Yb₂WO₆ (P321, #150), at 300 K
functional: ML-r2SCAN
κL (isotopically pure): 3 W/m-K

bismuth sulphide (R-3m, #166)
functional: ML-r2SCAN+rVV10
direction-averaged phonon thermal conductivity of the isotopically pure crystal at 300 K from the Boltzmann transport equation with r2SCAN: 2.7 W/m-K

YB₂O₄F (Pbca, #61), at 300 K
functional: ML-r2SCAN
κL (isotopically pure): 3.2 W/m-K

Na₂Sr₂AlInSb₄ (P2₁/m, #11), temperature: 300
functional: ML-r2SCAN
direction-averaged phonon thermal conductivity of the isotopically pure crystal at 300 K from the Boltzmann transport equation with r2SCAN: 0.9 W/m-K

Bi₃ScTe₆ (R-3m, #166), at 300 K
functional: ML-r2SCAN+rVV10
κL (isotopically pure): 1.4 W/m-K

Mn2SiF8 (C2/m), at 300 K
functional: ML-r2SCAN+U
κL (isotopically pure): 2.7 W/m-K

LiZn₄InGe₃Se₁₂ (P1, #1)
functional: ML-r2SCAN+rVV10
direction-averaged phonon thermal conductivity of the isotopically pure crystal at 300 K from the Boltzmann transport equation with r2SCAN: 4 W/m-K

LiZnBr₃ (P2₁/m, #11), at 300 K
functional: ML-r2SCAN+rVV10
κL (isotopically pure): 0.9 W/m-K

Gd₄BrCl₃O₄ (P2, #3), at 300 K
functional: ML-r2SCAN+rVV10
κL (isotopically pure): 3.2 W/m-K

Cr₂(CS₂)₃ (R-3c, #167), at 300 K
functional: ML-r2SCAN
κL (isotopically pure): 7 W/m-K

Mg₂Zn₄Sn₆As₉P₃ (C2, #5), at 300 K
functional: ML-r2SCAN
κL (isotopically pure): 12 W/m-K

SrIn2As2O7 (R-3c), temperature: 300
functional: ML-r2SCAN
direction-averaged phonon thermal conductivity of the isotopically pure crystal at 300 K from the Boltzmann transport equation with r2SCAN: 2.0 W/m-K

LaGdO₂Te (I4mm, #107), at 300 K
functional: ML-r2SCAN
κL (isotopically pure): 5 W/m-K

Tl₃BeF₅ (I4/mcm, #140), at 300 K
functional: ML-r2SCAN
κL (isotopically pure): 0.6 W/m-K

Rb₂KGaO(O₂)₂ (P-1, #2), at 300 K
functional: ML-r2SCAN
κL (isotopically pure): 1.0 W/m-K

Y₂CoGeO₆ (R-3, #148)
functional: ML-r2SCAN
direction-averaged phonon thermal conductivity of the isotopically pure crystal at 300 K from the Boltzmann transport equation with r2SCAN: 4 W/m-K

K3Na3Tc2N6 (P-1), at 300 K
functional: ML-r2SCAN
κL (isotopically pure): 1.6 W/m-K

YTeF (P4/nmm, #129), at 300 K
functional: ML-r2SCAN
κL (isotopically pure): 4 W/m-K

Lu₆PoTe₂S₆ (R-3m, #166)
functional: ML-r2SCAN
direction-averaged phonon thermal conductivity of the isotopically pure crystal at 300 K from the Boltzmann transport equation with r2SCAN: 3.2 W/m-K

Mn₂AlCr₃S₄O₄ (R-3c, #167), at 300 K
functional: ML-r2SCAN
κL (isotopically pure): 10 W/m-K

Cu2SiSe3 (Pnnm), temperature: 300
functional: ML-r2SCAN
direction-averaged phonon thermal conductivity of the isotopically pure crystal at 300 K from the Boltzmann transport equation with r2SCAN: 1.6 W/m-K

Ba₄Te₃S (P2/c, #13), at 300 K
functional: ML-r2SCAN+rVV10
κL (isotopically pure): 3 W/m-K

Rb5LaO4 (Pmmn), at 300 K
functional: ML-r2SCAN+rVV10
κL (isotopically pure): 1.3 W/m-K

Rb2Cd2In2Se3S3 (P-1), temperature: 300
functional: ML-r2SCAN+rVV10
direction-averaged phonon thermal conductivity of the isotopically pure crystal at 300 K from the Boltzmann transport equation with r2SCAN: 0.5 W/m-K

NaLiCu₆Sn₄O₁₂ (C2/m, #12), at 300 K
functional: ML-r2SCAN+U
κL (isotopically pure): 9 W/m-K

Li₂ZrSnS₄ (P2/c, #13), at 300 K
functional: ML-r2SCAN
κL (isotopically pure): 1.2 W/m-K

thorianite (thorium(IV) oxide), at 300 K
functional: ML-r2SCAN
κL (isotopically pure): 17 W/m-K

Bi5CuS8 (C2), temperature: 300
functional: ML-r2SCAN+rVV10
direction-averaged phonon thermal conductivity of the isotopically pure crystal at 300 K from the Boltzmann transport equation with r2SCAN: 0.8 W/m-K

MnSnTi(PO₄)₃ (R3c, #161), at 300 K
functional: ML-r2SCAN+U
κL (isotopically pure): 2.2 W/m-K

LiSiSe₂ (Cm, #8)
functional: ML-r2SCAN+rVV10
direction-averaged phonon thermal conductivity of the isotopically pure crystal at 300 K from the Boltzmann transport equation with r2SCAN: 3.1 W/m-K

Rb₃OI (Pm-3m, #221)
functional: ML-r2SCAN
direction-averaged phonon thermal conductivity of the isotopically pure crystal at 300 K from the Boltzmann transport equation with r2SCAN: 0.7 W/m-K

Na₂BaPa₂O₇ (P321, #150), at 300 K
functional: ML-r2SCAN
κL (isotopically pure): 1.8 W/m-K